# Estimates from a network trained on simulations (not calculations)

crystal & symmetry & system & theory & remark & result \\
\hline
Ni$_2$NbB$_2$ & Cmc2$_1$ & - & ML-PBE0 & - & estimated band gap 0.06 eV \\
HgMg$_2$Se$_3$ & P$\bar{4}$m2 & neutral selenium vacancy, under selenium-rich conditions & ML-HSE06 & - & ΔE$_f$ 2.17 eV \\
UPbBa$_2$O$_6$ & Fm$\bar{3}$m & - & ML-HSE06 & - & estimated band gap 2.86 eV \\
HfLiScS$_4$ & P2$_1$/m & - & ML-HSE06 & - & electronic contribution to the dielectric constant 6.23 \\
amorphous Ti78Al22 oxynitride with 25% N & - & - & ML-r2SCAN with HSE06's shift & a learned potential made the glass; this method failed a lab check & estimated E$_{Tauc}$ 3.33 eV \\
a-Ge$_{49}$Se$_{29}$Ta$_{14}$Te$_8$ & - & - & ML-r2SCAN+D3 & a learned potential made the glass & estimated bandgap without tail states 1.44 eV \\
(110) Pd$_3$Sc surface & Pm$\bar{3}$m & - & ML-PBEsol & - & surface energy γ 1.96 J m⁻² \\
Be2GeSe4 & I-42m & - & ML-r2SCAN+rVV10, quasi-harmonic to first order & - & mean linear thermal expansion coefficient at 300 K from r2SCAN 8.7 ×10⁻⁶ K⁻¹ \\
Ca$_3$Nb$_5$GeSi & R3m & - & ML-r2SCAN & - & bulk modulus K 67 GPa \\
Sr5Nb4O15 & P-3c1 & - & ML-r2SCAN+rVV10 & - & average electron effective mass 1.86 m₀ \\
HfIrGa5 & P1 & - & ML-r2SCAN & - & plasma frequency 3.95 eV \\
Ni$_3$Si in contact with AlGaAs$_2$(001) & - & - & ML-r2SCAN with HSE06 band edges & this method failed a lab check & n-SBH 0.94 eV \\